The following values are all machine-learning estimates of the named functional's results, rather than calculations or measurements. Some random noise has been added.

Estimated interface segregation energy for substitutional B on the Ge site at the boundary between Ge(110) and a film of CaSi (remark: an idealized interface) (estimated r2SCAN): -0.09 eV.
In this work, the solute segregation energy (energy with the dopant at its preferred interface site less that with it in the semiconductor) for a substitutional In atom at the Pt (fcc)/Si(110) interface (remark: an idealized interface) at the estimated r2SCAN level is -2.31 eV.
Applied to Co at an interstitial site sitting between the La film and the Si(100) surface (remark: an idealized interface), estimated r2SCAN gives the interfacial segregation energy (energy at the preferred interface site, taking the semiconductor interior as zero) as -1.61 eV.
Estimated dopant segregation energy (best interface site relative to the semiconductor interior, negative if the interface is preferred) for Ga at a site normally held by Si at the junction of Hf2Au and Si(110) (remark: an idealized interface) (estimated r2SCAN): -0.7 eV.
Note on interstitial Ni at an interface site in the Ta2AlC/Si(111) stack (remark: an idealized interface): bulk-to-interface transfer energy (dopant energy at the best interface site minus that in the semiconductor) with estimated r2SCAN is -2.13 eV.
[estimated r2SCAN] The segregation energy per atom (most stable interface position minus a position inside the semiconductor) for the In_Ge substitutional defect at the buried interface of CaGe (CrB type)-covered Ge(110) (remark: an idealized interface) is -0.3 eV.
The energy of segregation (dopant at the optimal interface site minus dopant in the semiconductor) for an interface between HfN and Si(110) containing N at a site normally held by Si (remark: an idealized interface), according to estimated r2SCAN, is -2.5 eV.
